Surrogate-model predictions

Compound, Functional, Remark, Work of separation [J/m²]
Pm-3m TbMg(110) on Pm-3m KMgH3(100), estimated r2SCAN+rVV10, this method failed a lab check: work of separation, 0.74
Ir3Si (101) [I4/mcm]/TiIr3 (111) [Pm-3m] junction, estimated r2SCAN+rVV10, -, 5.64
RuAl (110) [Pm-3m]/KErTe2 (10-11) [R-3m] junction, estimated r2SCAN+rVV10, this method failed a lab check: work of separation, 0.92
YRh2 (110) [Fd-3m]/YMg (100) [Pm-3m] junction, estimated r2SCAN+rVV10, -, 3.82
Y3Ge5 (001) [Fdd2]/NbIr3 (100) [Pm-3m] junction, estimated r2SCAN+rVV10, -, 5.23
P-4m2 InGaAs2(112) [zincblende (110)] on R-3m Sr2NBr(10-14), estimated r2SCAN+rVV10, -, 0.78
Ta2N (10-10) [P-31m]/NdAlO3 (10-14) [R-3c] junction, estimated r2SCAN+rVV10, this method failed a lab check: work of separation, 2.32
NbN (10-12) [P-6m2]/AlTi4N3 (0001) [P6_3/mmc] junction, estimated r2SCAN+rVV10, -, 4.53
R-3m Al4C3(0001) on F-43m CuI(111)A, estimated r2SCAN+rVV10, -, 0.41
Ni2In3 (0001) [P-3m1]/AgCl (100) [Fm-3m] junction, estimated r2SCAN+rVV10, this method failed a lab check: work of separation, 1.22
Pd3Sn (110) [Pm-3m]/ThIr5 (10-10) [P6/mmm] junction, estimated r2SCAN+rVV10, -, 3.39
Sb (0001) [R-3m]/PdHg (111) [P4/mmm] junction, estimated r2SCAN+rVV10, -, 1.28